Estimates, from a fitted model

Columns: ML-estimated Debye temperature Θ_D [K]; ML-estimated incompressibility [GPa]
H7Ta3, 390 175
LaGeAsNi2, 326 113
Al4In12Pd, 190 55
Y0.5Sc0.5NiSb, 369 101
AlCr5Si2, 655 165
Ce6Si5Pd12, 215 101
EuNiSn, 207 60
FeAu2, 211 152
Ce3Si5, 343 84
Mn2.15B2Ir4.2Ru0.8, 319 271
Mn0.47Al0.53Ge3 (Pm-3m), 352 86
Ba0.85Ir4As11.64La0.36, 307 133
Ta5Ge2Ga, 330 207
CaCo2, 317 92
NbIr2Ge2, 239 205
Sr2Ca2Cu5F18, 386 70
NaGd0.99Ga0.01Ge, 262 47.3
MnBi3Pt, 113 50.0
NaH5O3, 414 22.3
Ti0.9Zr0.1NiSn (F-43m), 416 126
InCu3, 267 116
YPtTa, 228 153
Pd0.035Ni0.015PTe3, 136 16.1
Y0.97Gd0.03SbPt, 279 121
Zn0.2Cd0.8Pt1.25Sb, 187 116
Mo5P1.2B1.8, 489 281
Cr0.59Ru0.41, 462 232
HfCo4B (P6/mmm), 439 223
ScPGe (P-62m), 420 98
Mn3.7Sn0.3, 393 109
NbPt2In7 (I4/mmm), 204 94
Sb1.7PtSn0.3, 258 131